Machine-learning estimates, not calculations

{"formula": "silicon", "case": "one Co atom in an interstitial position with one Li atom in an interstitial position as its nearest neighbour", "xc": "ML-HSE06", "binding energy of the +1 complex [eV]": 0.13}
{"formula": "Ga2O3", "case": "He on interstitial sites [0], β-phase", "xc": "estimated r2SCAN", "diffusion barrier [eV]": 0.55}
{"formula": "ferroelectric orthorhombic HfO2", "case": "nearest-neighbour configuration of an interstitial K atom and Zr on the Hf sublattice", "xc": "estimated HSE06", "remark": "shallow levels aren't counted", "+1/0 level relative to the VBM [eV]": 5.31}
{"formula": "HfZrO4", "sg": "Pc", "case": "nearest-neighbour configuration of the V_Hf defect and Al substituting for Hf, an ordered alloy", "xc": "estimated HSE06", "remark": "shallow levels aren't counted", "transition level for -3/-5 relative to the VBM [eV]": 2.2}
{"formula": "SiC", "sg": "P63mc", "case": "interstitial In atom in charge state +1, 4H", "xc": "surrogate r2SCAN", "energy barrier for diffusion (excluding formation) [eV]": 2.22}
{"formula": "orthorhombic Si2N2O", "case": "Cd at a Si site paired with a V_O vacancy", "xc": "estimated HSE06", "binding energy of the 0 complex [eV]": 4.22}
{"formula": "B3 AlAs", "case": "Ga_Al substitutional defect immediately neighbouring one Ta atom in place of a host Al atom", "xc": "ML-HSE06", "complex binding energy, Ga_Al(0) + Ta_Al(+2) → Ga_Al–Ta_Al(+2) [eV]": 0.02}
{"formula": "c-In2O3", "case": "Cl_O-Si_In pair", "xc": "ML-predicted HSE06", "binding energy associated with Cl_O(+1) + Si_In(+1) → Cl_O–Si_In(+2) [eV]": -0.07}
{"formula": "bulk hexagonal BN", "case": "In_B-Mg_B complex", "xc": "ML-predicted HSE06", "binding energy (positive if they attract) (Fermi level at mid-gap) [eV]": 0.27}
{"formula": "2H-AlN", "case": "Ta_Al-H_i pair", "xc": "estimated HSE06", "remark": "shallow levels aren't counted", "thermodynamic 0/-1 level above the valence band [eV]": 5.01}
{"formula": "hexagonal GaN", "case": "single Li interstitial adjacent to the Nb-on-Ga substitution", "xc": "ML-HSE06", "neutral complex dissociation energy [eV]": 0.27}
{"formula": "zircon-type ZrSiO4", "case": "Cd at a Zr site paired with interstitial Li", "xc": "estimated HSE06", "pair binding energy (Cd_Zr(-1) + Li_i(+1) → Cd_Zr–Li_i(0)) [eV]": 0.85}